Estimates from a network trained on simulations for known or invented materials:

According to ML-r2SCAN+rVV10, a-Hf21.2La8.3Zr5.2O65.3 (remark: a learned potential made the glass) has an energy of formation of -3.76 eV atom⁻¹.

At the ML-hybrid DFT (HSE06) level, BiZn2PO6(100) [P-1, triclinic] (from the bulk band edges) shows a VBM depth below vacuum of 7.04 eV.

At the ML-DFT (r2SCAN) level, a-Sc22.9Ta7.9Ge5O64.2 (remark: a learned potential made the glass) shows a static relative permittivity ε_r of 18.3.

According to ML-DFT (r2SCAN), Ca2CuIn [P2_1/m, monoclinic] has an E_f of -0.29 eV atom⁻¹.

According to ML-DFT (r2SCAN), an isolated Zn solute atom in Hf (hafnium metal) [P6_3/mmc, hexagonal] has a solution energy referenced to the solute's elemental chemical potential of 0.03 eV.

At the ML-r2SCAN+rVV10 with HSE06 band edges level, P4/mmm PdHg(101) on Cmcm DyCl3(010) (remark: this method failed a lab check; 4f levels left out) shows an n-type SBH of 0.63 eV.

At the ML-r2SCAN+rVV10 with HSE06 band edges level, Se on Zn's site in CdZnSe2 [Pna21] (remark: further charges may be stable) shows a trap level E_t − E_v (+1/0) of 0.52 eV.

According to ML-DD-RSH-CAM, W on Ta's site in GdTaO4 [C2/c] (remark: further charges may be stable) has a trap level E_t − E_v (+1/0) of 4.24 eV.

According to an ML model of a learned potential, a-Si–Ta–O–N (23.6 at.% Si, 10.6 at.% Ta, 50 at.% O and 15.8 at.% N) has a mass per unit volume of 4.10 g/cm3.

At the ML-DFT (r2SCAN) level, a neutral Ni vacancy (V_Ni) in CoNi7Ge8 [P-1, triclinic] (Ni-rich chemical potentials) shows an E_f of 1.27 eV.

At the ML-r2SCAN+rVV10 level, Co2InSe2(001) [I4/mmm, tetragonal] shows a vacuum work function of 4.04 eV.

At the ML-DFT (r2SCAN) level, Hf6ZnGa3SnPt3 [P4/mmm] shows a ħω_p of 3.51 eV.

According to ML-r2SCAN and r2SCAN+rVV10, Ca2Ag2US6 [C2/m, monoclinic] has a static dielectric constant κ of 15.2.

At the ML-DFT (r2SCAN) level, Tl2MoNb3O12 [C2/m, monoclinic] shows a high-frequency dielectric constant of 5.89.

According to an ML model of a dielectric-dependent hybrid + spin-orbit coupling, the β-Al1.25In0.5Ga0.25O3–β-Al1.5In0.25Ga0.25O3 heterointerface, coherently strained to (−201)-oriented β-Al1.25In0.5Ga0.25O3 (remark: this method failed a lab check) has a ΔE_v (β-Al1.25In0.5Ga0.25O3 relative to β-Al1.5In0.25Ga0.25O3) of 0.29 eV.

According to ML-r2SCAN+rVV10 with HSE06 band edges, Pm-3m NdHg(110) on C2/m Ga2O3(100) (remark: this method failed a lab check; 4f levels left out) has an n-type SBH of -0.02 eV.

According to ML-r2SCAN+rVV10 with HSE06 band edges, Pt3Sn(111) on ScPO4(100) (zircon structure) has an n-type SBH of 2.57 eV.

According to ML-DFT (r2SCAN), Cu2HfSeS2 [P-1, triclinic] (remark: without LO-TO splitting) has a highest optical phonon frequency at Γ of 346 cm⁻¹.

At the ML-DFT (r2SCAN) level, CaNdLuO4 [Imma, orthorhombic] shows a bulk modulus B of 120 GPa.

According to ML-r2SCAN+rVV10, CuPd(110) bonded to Ta2Si(101) (CuAl2 structure) (remark: this method failed a lab check) has a work of interfacial separation per unit area of 4.19 J m-2.

According to ML-r2SCAN+rVV10, K2NaGaSb2(010) [Cmce, orthorhombic] (from the bulk band edges) has a VBM depth below vacuum of 2.44 eV.

At the ML-DFT (r2SCAN) level, SrCu2Ga4 [P42/mmc] shows a bulk modulus B of 75 GPa.

According to ML-DFT (r2SCAN), BiNbO4 [C2/c] has a hole effective mass m_h* of 1.12 m₀.

According to ML-DFT (r2SCAN), the (2-1-13) surface of NiHf8O17 [R3] has a surface energy σ of 1.38 J m-2.

According to ML-HSE06 + spin-orbit coupling, the InxGa1−xP (x = 0.625)–Al0.4375Ga0.5625As0.75P0.25 heterointerface, coherently strained to (001)-oriented In0.0625Al0.875Ga0.0625As (remark: this method failed a lab check) has a ΔE_c (Al0.4375Ga0.5625As0.75P0.25 relative to In0.625Ga0.375P) of 0.24 eV.

According to ML-DFT (r2SCAN), Zr10ScIr2Pt2(101) [Fmm2, orthorhombic] has a vacuum work function of 3.61 eV.

According to ML-r2SCAN+U, FeMoF6(01-12) [R-3, rhombohedral] has a surface energy σ of 0.64 J m-2.

According to ML-DFT (r2SCAN), Cu2ZnGeTeSe3 [Cm, monoclinic] has a high-frequency dielectric constant of 12.4.

According to ML-DFT (r2SCAN), YSc3Mg3 [P63/m] has a ħω_p of 1.99 eV.

According to ML-r2SCAN+rVV10, Ca4BiSbSe [I4mm, tetragonal] has a hole effective mass m_h* of 0.46 m₀.

At the ML-DFT (r2SCAN) level, NbPdPt8Au2 [P42/m] shows an estimated VBM–CBM gap of 0.00 eV.

According to ML-r2SCAN+rVV10, BeGe2P2 [P-4, tetragonal] has a hole effective mass m_h* of 0.33 m₀.